Rough figures, taken from calculations and perturbed at random

Q: What does approximate HSE06 hybrid DFT give for the complex formed by a carbon-for-silicon substitution and a sulfur-for-oxygen substitution in α-quartz silica (#154) (remark: C_Si–S_O can rearrange into a lower defect; the host may rearrange around C_Si–S_O(+2))?
A: The binding energy (positive if they attract) (C_Si(+1) + S_O(+1) → C_Si–S_O(+2)) is 2.1 eV.

Q: What does approximate HSE06 hybrid DFT give for the complex formed by a calcium-for-hafnium substitution and a copper interstitial in monoclinic hafnium oxide (#14) (remark: the host may rearrange around Ca_Hf(0))?
A: The binding energy (positive if they attract) (between neutral defects) is 6.17 eV.

Q: What does approximate HSE06 hybrid DFT give for Au on Si's site next to interstitial H in diamond cubic Si (Fd-3m)?
A: The transition level below conduction band (0/-1) is 0.58 eV.

Q: What does approximate HSE06 hybrid DFT give for the complex formed by an yttrium-for-lanthanum substitution and an yttrium-for-lanthanum substitution in hexagonal lanthanum oxide?
A: The binding energy (positive if they attract) (Fermi level at the host's own trapped hole's level) is -0.06 eV.

Q: What does approximate HSE06 hybrid DFT give for Ge on Ga's site next to O on N's site in wurtzite GaN (P63mc)?
A: The binding energy (positive if they attract) (Ge_Ga(+1) + O_N(+1) + 2 e⁻ → Ge_Ga–O_N(0)) is 0.14 eV.

Q: What does approximate HSE06 hybrid DFT give for the complex formed by a germanium-for-aluminum substitution and a magnesium-for-aluminum substitution in AlN (aluminum nitride)?
A: The transition level above valence band (+1/0) is 0.36 eV.

Q: What does approximate HSE06 hybrid DFT give for the complex formed by a chlorine-for-oxygen substitution and a fluorine-for-oxygen substitution in corundum (alumina)?
A: The transition level below conduction band (+2/0) is 1.47 eV.

Task: estimate the approximate HSE06 hybrid DFT result for the complex formed by an aluminum-for-zirconium substitution and a hydrogen interstitial in ordered Hf0.5Zr0.5O2 (#7) (an ordered alloy).
Answer: transition level above valence band (+1/0) 0.54 eV

Q: What does approximate HSE06 hybrid DFT give for B on C's site next to Sc on Si's site in 4H-SiC (P63mc) (remark: B_C–Sc_Si(+3) can rearrange into a lower defect; B_C–Sc_Si(+3) has rearranged away from the named sites; B_C–Sc_Si can rearrange into a lower defect)?
A: The binding energy (positive if they attract) (B_C(+1) + Sc_Si(0) + 2 h⁺ → B_C–Sc_Si(+3)) is 2.22 eV.

Task: estimate the approximate r2SCAN meta-GGA result for nitrogen diffusing interstitially in ZnO (zinc oxide) (q = +1, unpaired electrons: 2).
Answer: migration barrier (in all three dimensions) 2.83 eV

Task: estimate the approximate HSE06 hybrid DFT result for the complex formed by a sodium-for-cadmium substitution and a sodium-for-cadmium substitution in CdTe (cadmium telluride) (remark: a lower state of Na_Cd–Na_Cd(0) may be missing).
Answer: binding energy (positive if they attract) (between neutral defects) 0.86 eV